# Output of a DFT surrogate (not calculations)

Calculations on an indium atom occupying a cadmium lattice site in ordered Mg₀.₂Cd₀.₈S (space group R3m, No. 160) with ML-r²SCAN+rVV10 with HSE06 band edges (remark: further charges may be stable) yield a (1+/0) thermodynamic transition level above the valence band edge of 2.37 eV.
With ML-DD-RSH-CAM, we obtain for a lithium self-interstitial in LiZnPO₄ (space group P2₁/c, No. 14) (remark: further charges may be stable) a (1+/0) thermodynamic transition level above the valence band edge of 7.80 eV.
Calculations on Be on Al's site in Al2O3 (space group Cc) with ML-r²SCAN with HSE06 band edges (remark: further charges may be stable) yield a (1+/0) thermodynamic transition level above the valence band edge of 0.44 eV.
With ML-r²SCAN+rVV10 with HSE06 band edges, we obtain for a tellurium-on-plutonium antisite in Cs₃La₂PuTe₄S₂ (space group P1, No. 1) (remark: further charges may be stable) a (1+/0) thermodynamic transition level above the valence band edge of 0.45 eV.
Calculations on a lead atom occupying a thallium lattice site in TlHCO₂ (space group Pnna, No. 52) with ML-r²SCAN with HSE06 band edges (remark: further charges may be stable) yield a (1+/0) thermodynamic transition level above the valence band edge of 3.48 eV.
With ML-HSE06, we obtain for a lanthanum atom occupying a mercury lattice site in Bi₃ScHg₂Se₈ (space group P4₂/m, No. 84) (remark: further charges may be stable) a (1+/0) thermodynamic transition level above the valence band edge of 1.27 eV.
With ML-HSE06, we obtain for a zirconium atom occupying a scandium lattice site in YScO₃ (space group Ibca, No. 73) (remark: further charges may be stable) a (1+/0) thermodynamic transition level above the valence band edge of 4.85 eV.
Calculations on Ho on Cd's site in Cd8SSe7 (space group F-43m) with ML-HSE06 (remark: further charges may be stable; 4f levels left out) yield a (1+/0) thermodynamic transition level above the valence band edge of 1.54 eV.
Calculations on a selenium atom occupying a bromine lattice site in Li₂MgBr₄ (space group Cmmm, No. 65) with ML-DD-RSH-CAM (remark: further charges may be stable) yield a (1+/0) thermodynamic transition level above the valence band edge of 2.36 eV.
With ML-HSE06, we obtain for a scandium atom occupying a barium lattice site in Ba₃LaLuS₆ (space group R3̄c, No. 167) (remark: further charges may be stable) a (1+/0) thermodynamic transition level above the valence band edge of 2.73 eV.
With ML-DD-RSH-CAM, we obtain for a silicon atom occupying a gallium lattice site in Sr₃Ga₂O₆ (space group I4/mmm, No. 139) (remark: further charges may be stable) a (1+/0) thermodynamic transition level above the valence band edge of 4.13 eV.
With ML-HSE06, we obtain for a tellurium-on-nickel antisite in Sr₂NiTeO₆ (space group Fm3̄m, No. 225) (remark: further charges may be stable) a (1+/0) thermodynamic transition level above the valence band edge of 3.00 eV.
With ML-r²SCAN with HSE06 band edges, we obtain for a chlorine atom occupying an oxygen lattice site in SrLa₂B₄O₁₀ (space group P2₁/c, No. 14) (remark: further charges may be stable) a (1+/0) thermodynamic transition level above the valence band edge of 5.19 eV.
With ML-DD-RSH-CAM, we obtain for an yttrium atom occupying a silicon lattice site in Cu₂HgSiSe₃S (space group Pmn2₁, No. 31) (remark: further charges may be stable) a (1+/0) thermodynamic transition level above the valence band edge of 0.52 eV.
With ML-r²SCAN with HSE06 band edges, we obtain for a tin atom occupying an arsenic lattice site in FeSi₄As₄ (space group P1, No. 1) (remark: further charges may be stable) a (1+/0) thermodynamic transition level above the valence band edge of 0.35 eV.
With ML-HSE06, we obtain for the hydrogen interstitial in CaMgB₁₄ (space group Imma, No. 74) (remark: further charges may be stable) a (1+/0) thermodynamic transition level above the valence band edge of 1.77 eV.
With ML-DD-RSH-CAM, we obtain for O on P's site in Sr3(GdO3)P (space group P63/mmc) (remark: further charges may be stable) a (1+/0) thermodynamic transition level above the valence band edge of 1.61 eV.
Calculations on a nitrogen self-interstitial in Ca₃MgSiSn₃N₈ (space group Pm, No. 6) with ML-r²SCAN with HSE06 band edges (remark: further charges may be stable) yield a (1+/0) thermodynamic transition level above the valence band edge of 1.26 eV.
With ML-HSE06, we obtain for interstitial Zn in Be5ZnO6 (space group C2/m) (remark: further charges may be stable) a (1+/0) thermodynamic transition level above the valence band edge of 4.90 eV.
With ML-HSE06, we obtain for a titanium atom occupying an oxygen lattice site in SrZn₂(AsO₄)₂ (space group P2₁/c, No. 14) (remark: further charges may be stable) a (1+/0) thermodynamic transition level above the valence band edge of 3.55 eV.
With ML-DD-RSH-CAM, we obtain for a cobalt atom occupying an yttrium lattice site in YOF (space group P4/nmm, No. 129) (remark: further charges may be stable) a (1+/0) thermodynamic transition level above the valence band edge of 1.57 eV.
Calculations on Se vacancy in Ca3Se2S (space group Fm-3m) with ML-HSE06 (remark: further charges may be stable) yield a (1+/0) thermodynamic transition level above the valence band edge of 2.49 eV.
With ML-r²SCAN+rVV10 with HSE06 band edges, we obtain for an arsenic-on-aluminum antisite in ordered Al₀.₂₅Ga₀.₇₅As (space group P4̄3m, No. 215) (remark: further charges may be stable) a (1+/0) thermodynamic transition level above the valence band edge of 0.98 eV.
With ML-DD-RSH-CAM, we obtain for a selenium-on-barium antisite in BaSe (space group F4̄3m, No. 216) (remark: further charges may be stable) a (1+/0) thermodynamic transition level above the valence band edge of 1.36 eV.